Machine-learning estimates, not calculations

Compound & Space group & Case & Method & Result \\
\hline
HfO2 & Pca21 & Li on Hf's site next to Mn on Hf's site & surrogate DFT-HSE06 & complex binding energy (positive = bound) for Fermi energy at mid-gap -0.2 eV \\
wurtzite GaN & P63mc & Mo on Ga's site next to S on N's site & estimated DFT-HSE06 & complex binding energy (positive = bound) for Mo_Ga^{0} + S_N^{+1} -> (Mo_Ga–S_N)^{+1} 0.37 eV \\
3C-CSi & F-43m & missing C atom complexed with interstitial Cu (v_C–Cu_i) & ML-predicted DFT-HSE06 & complex binding energy (positive = bound) for v_C^{+2} + Cu_i^{+1} -> (v_C–Cu_i)^{+3} 0.2 eV \\
CuAu-I ordered InGaAs2 & P-4m2 & Re on In's site next to interstitial F, an ordered alloy & ML-predicted DFT-HSE06 & complex binding energy (positive = bound) for Re_In^{+2} + F_i^{-1} -> (Re_In–F_i)^{+1} 0.67 eV \\
β-Ga2O3 & - & substitutional N on the O site complexed with substitutional Ta on the Ga site (N_O–Ta_Ga) & surrogate DFT-HSE06 & complex binding energy (positive = bound) for Fermi energy at the conduction band edge 0.28 eV \\
zinc-blende GaAs & F-43m & Ag on Ga's site next to N on As's site & surrogate DFT-HSE06 & complex binding energy (positive = bound) for Ag_Ga^{0} + N_As^{0} -> (Ag_Ga–N_As)^{0} 0.47 eV \\
Si & - & Ag substitutional complexed with an Al substitutional (Ag_Si–Al_Si) & ML-DFT-HSE06 & complex binding energy (positive = bound) for neutral pair from neutral constituents 1.37 eV \\
α-quartz O2Si & P3221 & substitutional Be on the Si site complexed with substitutional Hf on the Si site (Be_Si–Hf_Si) & estimated DFT-HSE06 & complex binding energy (positive = bound) for Be_Si^{0} + Hf_Si^{0} -> (Be_Si–Hf_Si)^{0} 1.21 eV \\